Estimates, from a fitted model

# ML-estimated enthalpy of formation [eV atom⁻¹]; ML-estimated thermal conductivity [W/(m K)]; ML-estimated mean atomic volume [Å³ per atom]; ML-estimated Young's modulus [GPa]; ML-estimated Debye temperature Θ_D [kelvin]
As3Ba3F22Tl: -2.9 1.06 14.77 38.6 238
RbSc2Br7: -2.0 0.77 33.0 20.1 143
CrKS3: -0.9 1.56 23.5 32.9 242
LiGaH4 (lithium tetrahydrogallate): -0.14 3.40 11.98 18.3 294
CuF6Ni2: -2.2 5.1 11.07 106 415
Al3Co: -0.40 9.1 14.29 189 551
Cr6Pt2S9Se8Sn2: -0.66 2.67 19.80 77 267
PrRhS3: -1.5 2.35 19.01 120 336